Hf₃Zr₂Sc₇N₆ (#139), neutral missing nitrogen atom, N-rich / ML-r²SCAN / formation energy 4.48 eV
Zn₂TiO₄ (#62) / ML-r²SCAN+rVV10 / electron effective mass 0.58 electron masses
Y2PdZn (P4/mmm) / ML-r²SCAN / plasma frequency 4.70 eV
ZnₓCd₁₋ₓSe (x = 0.5)–InP heterointerface, strained to InP (001) / ML-HSE06 + spin-orbit coupling (remark: this method failed a lab check) / hole barrier from the first layer into the second -0.36 eV
Mg₂La/AlGaSb₂(001) metal-semiconductor junction / ML-r²SCAN / interface energy -1.00 J/m²
AcPuMg₂Nb₂O₁₂ (#144) / ML-r²SCAN (remark: without LO-TO splitting) / highest zone-center phonon 828 cm⁻¹
Ca₃Al₂N₄ (#52), (001) facet / ML-r²SCAN+rVV10 / ionization energy 3.04 eV
a-Ge₀.₇₃As₀.₂₇ / ML-r²SCAN+rVV10 (remark: a learned potential made the glass) / density 5.21 g/cm³
Rb₂Au₂Se₃ (#15) / ML-r²SCAN and r²SCAN+rVV10 / electronic permittivity 5.52
ZnZrNb2O8 (P2), Nb on Zr's site / ML-r²SCAN with HSE06 band edges (remark: further charges may be stable) / transition level above valence band (0/-1) 4.16 eV
Rb₂TlInBr₄ (#10) / ML-r²SCAN+rVV10 / hole mass 3.18 m_e
VAgP₂S₆ (2L) / ML-r²SCAN+rVV10 (remark: this method failed a lab check) / work of separation 0.249 J/m²